All results below come from a machine-learned surrogate that estimates what the named method would give; none is a calculation or measurement. Some random noise has been added.

If you need the total complex binding energy (summed formation energies of the neutral constituents minus that of the neutral cluster) for the vacancy-dopant cluster Sn2V in Si, ML-DFT-HSE06 gives 1.76 eV.
The ML-DFT-HSE06 data give the binding energy (positive if they attract) (between neutral defects) for a Ti–S defect pair (Ti_Ge–S_i) in diamond-cubic germanium (Fd-3m, #227) as 1.3 eV.
The value we adopt for the ML-DFT-HSE06 neutral-interstitial binding energy of hydrogen at an interstitial site held at a vacancy with three Ga on neighbouring lattice sites in Ge is about 2.3 eV.
Using ML-r2SCAN+rVV10, we find that the relaxed work of separation for NiSi₂(110) (fluorite structure) coated with Be(0001), with boron at a dose of 3.7e14 cm^-2 at the boundary (remark: this method has passed no lab check, and failed one on pairs that react) is 2.75 J/m².
Within ML-DFT-r2SCAN, the segregation energy for substitutional tin on the Si site at the junction of a-SiO₁.₂₂N₀.₅₂ and SiGe(001) (remark: an idealized interface; a learned potential made the glass) comes to about -0.5 eV.
The entry for H on N's site next to interstitial Cl in wurtzite AlN (P63mc) records the ML-DFT-HSE06 binding energy (positive if they attract) (between neutral defects) as 5.53 eV.
For the Au(001)/SiO₂(101) (α-cristobalite structure) interface with hydrogen at an areal density of 8.2 nm^-2 (remark: this method failed a lab check: a work of adhesion's change between two substrates), the ML-r2SCAN+rVV10 work of separation is about 0.51 J/m².
Next is a vacancy of Si next to interstitial Fe in 3C-SiC (F-43m), where ML-DFT-HSE06 puts the binding energy for neutral pair from neutral constituents (energy released on pairing) at 7.6 eV.
The table lists the ML-DFT-HSE06 binding energy (positive if they attract) (between neutral defects) for a defect pair of hydrogen at an interstitial site and silicon-site tantalum in zincblende SiGe (F-43m, ordered alloy) as 2.2 eV.
Here the binding energy for neutral pair from neutral constituents (positive means attraction) for a carbon–antimony defect pair (C_Ge–Sb_Ge) in zinc-blende Si0.5Ge0.5 (F-43m, alloy with ordered site occupancy) is given by ML-DFT-HSE06 as 0.1 eV.
The ML-DFT-HSE06 E_bind (neutral pair from neutral constituents, isolated defects minus complex) for the Zr_i–Sb_Si complex in zinc-blende Si0.5Ge0.5 (alloy in an ordered configuration) is about 0.0 eV.
The table lists the ML-DFT-r2SCAN interfacial dopant segregation energy for molybdenum at an interstitial site at the interface between Cu and Si(110) (remark: an idealized interface) as -1.6 eV.
The predicted minimum segregation energy (interface minus semiconductor interior, at the most favourable site) for an extra nickel atom between lattice sites at an interface site in the Ir/SiGe(110) stack (remark: an idealized interface), using ML-DFT-r2SCAN, is -1.36 eV.
With ML-DFT-r2SCAN, the bulk-to-interface transfer energy (dopant energy at the best interface site minus that in the semiconductor) for the La/Si(001) heterointerface hosting an interstitial oxygen atom (remark: an idealized interface) is -2.63 eV.
